formula  method  remark  separation work [J/m²]
Bi₃Se₄(0001)/Cu₂ZnGeTe₄(001) junction  ML-r²SCAN+rVV10  this method failed a lab check  0.45
Rh(100)/Cu₂ZnSnS₄(100) junction  ML-r²SCAN+rVV10  this method failed a lab check  2.92
P-3m1 HfS2(0001) on P6/mmm LaCu2(10-11)  ML-r²SCAN+rVV10  this method failed a lab check  1.49
WSi₂(001)/Zr₃GeO₈(001) junction  ML-r²SCAN+rVV10  this method failed a lab check  2.03
NdS₂(100)/SiC₂N₄(100) junction  ML-r²SCAN+rVV10  this method failed a lab check  1.00
Fm-3m NaCl(110) on P63/mmc CrSb(10-10)  ML-r²SCAN+rVV10  this method failed a lab check  0.41
CaF₂(111)/ZnIn₂Te₄(100) junction  ML-r²SCAN+rVV10  this method failed a lab check  0.13
NaH(100)/SbI₃(01-12) junction  ML-r²SCAN+rVV10  this method failed a lab check  0.15
InN(10-10)/Ru(0001) junction  ML-r²SCAN+rVV10  this method failed a lab check  2.86
ZrMo₂O₈(001)/Cu₃TaS₄(100) junction  ML-r²SCAN+rVV10  this method failed a lab check  0.58
P21/m MoTe2(001) on R-3 MgPdF6(01-12)  ML-r²SCAN+rVV10  this method failed a lab check  0.47
Cr₂AlC(0001)/ZrSi₂(001) junction  ML-r²SCAN+rVV10  this method failed a lab check  4.39
SnO(001)/NiSi₂(111) junction  ML-r²SCAN+rVV10  this method failed a lab check  0.80
GeSe(100)/LaVO₄(010) junction  ML-r²SCAN+rVV10  this method failed a lab check  0.36
Pnma BaBr2(001) on Pn-3m Cu2O(111)  ML-r²SCAN+rVV10  this method failed a lab check  0.78
NbP(001)/ZnGa₂O₄(100) junction  ML-r²SCAN+rVV10  this method failed a lab check  3.48
Pm-3m Ti3AlN(110) on I4/mmm Sr4As2O(001)  ML-r²SCAN+rVV10  this method failed a lab check  1.70
CuAlSe₂(101)/Na₂HgO₂(001) junction, lattice match 2  ML-r²SCAN+rVV10  this method failed a lab check  0.35
Co₂AlSi₂(11-20)/ZnSnAs₂(100) junction  ML-r²SCAN+rVV10  this method failed a lab check  1.50
TiAl(101)/CuAl₂(110) junction  ML-r²SCAN+rVV10  this method failed a lab check  3.04
MgO₂H₂(0001)/As₂Te₃(001) junction  ML-r²SCAN+rVV10  this method failed a lab check  0.21
CrO₂(110)/TiO₂(001) (P4₂/nmc) junction  ML-r²SCAN+rVV10  this method failed a lab check  1.26
NbAu₂(10-11)/KO(010) junction  ML-r²SCAN+rVV10  this method failed a lab check  1.13
RbHgF₃(110)/HfO₂(010) (Pbca) junction  ML-r²SCAN+rVV10  this method failed a lab check  1.87
Nb₃Te₄(10-10)/AlNbO₄(110) junction  ML-r²SCAN+rVV10  this method failed a lab check  0.99
Cmcm TlI(001) on Fm-3m GeTe(100)  ML-r²SCAN+rVV10  this method failed a lab check  0.39
CaTe(100)/InF₃(01-12) junction, lattice match 2  ML-r²SCAN+rVV10  this method failed a lab check  0.96
Nd₂O₂Se(01-11)/AlP(110) junction  ML-r²SCAN+rVV10  this method failed a lab check  0.93
AgCuS(010)/Sc₂Te₃(001) junction  ML-r²SCAN+rVV10  this method failed a lab check  0.58
AgGaS₂(101)/CaO(100) junction  ML-r²SCAN+rVV10  this method failed a lab check  0.70
P63mc GaN(11-20) on F-43m CdSe(110)  ML-r²SCAN+rVV10  this method failed a lab check  0.71
Pt(111)/tetragonal YSi₂(001) junction  ML-r²SCAN+rVV10  this method failed a lab check  4.81